Estimates from a network trained on simulations for materials that may not exist (not calculations).

Rb2CuNbTe4 [C2, #5] was studied in ML-r2SCAN meta-GGA, where its isotopically pure average lattice thermal conductivity at 300 K (r2SCAN, BTE) equals 0.41 W/(m·K). Ru2ZnSi4Ge [P4_2/m, #84] (temperature: 300) was studied in ML-r2SCAN meta-GGA, where its isotopically pure average lattice thermal conductivity at 300 K (r2SCAN, BTE) equals 6.6 W/(m·K). AlO(OH) (aluminum oxyhydroxide) [Pnma, #62] was studied in ML-r2SCAN meta-GGA, where its isotopically pure average lattice thermal conductivity at 300 K (r2SCAN, BTE) equals 29.7 W/(m·K). Ca6TeSe5 [C2/m, #12] (absolute temperature 300 K) was studied in ML-r²SCAN+rVV10, where its isotopically pure lattice thermal conductivity equals 8.7 W/(m·K). Au2NiMnO6 [P21/c] (at 300 K) was studied in ML-r²SCAN+U, where its isotopically pure lattice thermal conductivity equals 11.3 W/(m·K). Within ML-r2SCAN meta-GGA, Ta2Cr2Pb4Se9O3 [P-1, #2] (temperature: 300) is found to have an isotopically pure average lattice thermal conductivity at 300 K (r2SCAN, BTE) of 1.00 W/(m·K). CoSnS [Pbca] (at 300 K) was studied in ML-r2SCAN meta-GGA, where its isotopically pure lattice thermal conductivity equals 11.1 W/(m·K). Within ML-r²SCAN+rVV10, Sb2SiS6 [Fdd2] (temperature: 300) is found to have an isotopically pure average lattice thermal conductivity at 300 K (r2SCAN, BTE) of 0.63 W/(m·K). Within ML-r²SCAN+rVV10, Sr3SiAs4 [Pnma, #62] is found to have an isotopically pure average lattice thermal conductivity at 300 K (r2SCAN, BTE) of 1.60 W/(m·K). Within ML-r2SCAN meta-GGA, SnTe2Se6 [C2/m] (temperature: 300) is found to have an isotopically pure average lattice thermal conductivity at 300 K (r2SCAN, BTE) of 2.38 W/(m·K). Within ML-r²SCAN+rVV10, Pd2CrO6 [P-1, #2] (absolute temperature 300 K) is found to have an isotopically pure lattice thermal conductivity of 23.7 W/(m·K). Within ML-r²SCAN+rVV10, V2Cu2BiPb3O14 [P-1, #2] is found to have an isotopically pure average lattice thermal conductivity at 300 K (r2SCAN, BTE) of 1.24 W/(m·K).